According to ML-r2SCAN, CsGaP2 [P-421m] has an electronic permittivity by r2SCAN of 6.8.
According to ML-r2SCANh, Y4Sc2W3O18 [Pmm2] has an electronic permittivity of 4.4.
At the ML-r2SCAN level, MgZn3TeO3 [P3m1] shows an electronic permittivity by r2SCAN of 5.2.
At the ML-HSE06 level, KTiHF6 [P1] shows an electronic permittivity of 2.0.